Estimates, from a fitted model

For each compound: ML-estimated band gap [electron volts]; ML-estimated incompressibility [gigapascals]
EuMo0.6W0.4O3: 0.47 160
Rb1.9Cs0.1AgYI6: 3.2 14
monoclinic Ag2SiS3 (#9): 2.7 54
HgS2: 1.9 46
Rb4Na3As15P3: 1.5 16
Er2LiBaTbS6: 2.6 62
Mg2CeH7Pd: 1.4 61
GeCl2O6: 6.3 19
Ba2Zr2V6O21: 2.6 52
K2Zn4Se2O9: 4.5 42
Al2GeO4(OK)2: 5.6 67
orthorhombic K1.2Na0.8Hg3Sn2S8 (#41): 2.4 24
MnF1.2Cl0.8: 7.9 59
MnHg2S0.5Se0.5O6: 2.7 68
Al0.04Ga0.96As: 1.5 74
Lu5PInAgS12: 2.3 69
Pt0.02Cu0.98I (F-43m): 2.9 36
Co2.39Fe0.61O4: 1.4 200
Cu0.55Ag0.4InTe1.92Sb0.08 (I-42d): 0.9 40
Zr2ON2: 2.9 210
Bi0.81Sb1.19Te2S: 0.32 42
BaBiFZn: 0.56 45
CsSb2O4Cl: 3.3 29
K6SbO6: 3.1 39